Output of a DFT surrogate for real and hypothetical materials (not simulated directly):

crystal & space group & theory & elastic constant (C33) [GPa] \\
\hline
YbPuInFe2Pt & P-62m & ML-r²SCAN & 132 \\
HfInSi2 & P4/nmm & ML-r²SCAN & 152 \\
trigonal Ca2TePb2SO12 & P-31c & ML-r²SCAN & 122 \\
tetragonal ZnFe10Cu6Sn intermetallic & P4/mmm & ML-r²SCAN & 189 \\
trigonal indium hafnium niobium oxide InHfNbO6 & P-31c & ML-r²SCAN & 191 \\
ScHfRu6 & P4/mmm & ML-r²SCAN & 303 \\
Al2Te2S & Imm2 & ML-r2SCAN+rVV10 & 44 \\
Tl2CeSe3 & P21/m & ML-r2SCAN+rVV10 & 50 \\
orthorhombic Ta2SnWGa2 intermetallic & Fmm2 & ML-r²SCAN & 324 \\
monoclinic calcium yttrium gallium selenide Ca2Y2Ga4Se11 & P21 & ML-r²SCAN & 72 \\
hexagonal CaAl2 intermetallic & P6/mmm & ML-r²SCAN & 77 \\
BaRh2SiP & P4/nmm & ML-r2SCAN+rVV10 & 107 \\
orthorhombic hafnium sulfide Hf5S6 & Cmmm & ML-r²SCAN & 219 \\
ZnB2Sb4C8N4 & P21/c & ML-r2SCAN+rVV10 & 55 \\
orthorhombic SrCaPt2Sn4 intermetallic & Amm2 & ML-r²SCAN & 88 \\
tetragonal SnSb5Te4 & P42/mcm & ML-r2SCAN+rVV10 & 90 \\